Estimates from a network trained on simulations for real and hypothetical materials.

Crystal  Symmetry  System  Theory  Remark  Formation energy (charge 0, Fermi level at VBM) [eV]
Ag3VS4  P-43m  Ag self-interstitial, growth conditions giving the lowest defect formation energy  ML-r²SCAN with HSE06 band edges  further charges may be stable  1.13
CaZr2TeO8  Cmmm  O vacancy, in the growth that favours it most  ML-r²SCAN with HSE06 band edges  further charges may be stable  1.96
Y3NbO7  C222_1  vacant Y site, growth conditions giving the lowest defect formation energy  ML-r²SCAN with HSE06 band edges  further charges may be stable  5.18
lutetium niobate  C2/c  vacant O site, growth conditions giving the lowest defect formation energy  ML-r²SCAN with HSE06 band edges  further charges may be stable  1.55
CdZnSi2P4  I-4  Ca on Cd's site, in the growth that favours it most  ML-r²SCAN with HSE06 band edges  further charges may be stable  1.46
AgAlP2S6  Fdd2  N substitutional on S, growth conditions giving the lowest defect formation energy  ML-r²SCAN with HSE06 band edges  further charges may be stable  2.25
alpha-cadmium diphosphide  -  S substitutional on P, growth conditions giving the lowest defect formation energy  ML-r²SCAN with HSE06 band edges  further charges may be stable  1.91
YAcGaN3  C2/c  Y self-interstitial, growth conditions giving the lowest defect formation energy  ML-r²SCAN with HSE06 band edges  further charges may be stable  7.18
Rb4MoS5  P21  Re on Mo's site, in the growth that favours it most  ML-r²SCAN with HSE06 band edges  further charges may be stable  0.66
Ca2ZnN2  I4/mmm  S on N's site, in the growth that favours it most  ML-r²SCAN with HSE06 band edges  further charges may be stable  2.26
LuBiO3  Pnma  Ga on Lu's site, in the growth that favours it most  ML-r²SCAN with HSE06 band edges  further charges may be stable  1.09
SnTeS  P3m1  vacant Sn site, growth conditions giving the lowest defect formation energy  ML-r²SCAN+rVV10 with HSE06 band edges  further charges may be stable  1.50
Bi3InSn2Se8  C2/m  P on Se's site, in the growth that favours it most  ML-r²SCAN+rVV10 with HSE06 band edges  further charges may be stable  1.21
RbGeB2P3  Cmc2_1  N substitutional on P, growth conditions giving the lowest defect formation energy  ML-r²SCAN+rVV10 with HSE06 band edges  further charges may be stable  1.78
BeSiAs2  I-42d  vacant As site, growth conditions giving the lowest defect formation energy  ML-r²SCAN with HSE06 band edges  further charges may be stable  2.89
BeZnSi2As4  I-4  Li substitutional on Be, growth conditions giving the lowest defect formation energy  ML-r²SCAN with HSE06 band edges  further charges may be stable  1.11
In3AlN4  Pm  vacant In site, growth conditions giving the lowest defect formation energy  ML-r²SCAN with HSE06 band edges  further charges may be stable  5.54
Cd2SnGeAs4  I-4  Sn on Cd's site, in the growth that favours it most  ML-r²SCAN+rVV10 with HSE06 band edges  further charges may be stable  0.89
Cs2CdGeTe2Se2  C2  vacant Cd site, growth conditions giving the lowest defect formation energy  ML-r²SCAN+rVV10 with HSE06 band edges  further charges may be stable  1.46
palladium sulfide  P4_2/m  F substitutional on S, growth conditions giving the lowest defect formation energy  ML-r²SCAN with HSE06 band edges  further charges may be stable  0.43
GeCuZnSiTe4  I-4  N on Si's site, in the growth that favours it most  ML-r²SCAN+rVV10 with HSE06 band edges  further charges may be stable  3.12
Cd3ZnS4  P63/m  interstitial H, in the growth that favours it most  ML-r²SCAN+rVV10 with HSE06 band edges  further charges may be stable  2.30
MgAl2SiN4  I-42m  C substitutional on N, growth conditions giving the lowest defect formation energy  ML-r²SCAN with HSE06 band edges  further charges may be stable  1.97
AgZn2AlS4  I-42m  Li substitutional on Zn, growth conditions giving the lowest defect formation energy  ML-r²SCAN with HSE06 band edges  further charges may be stable  1.06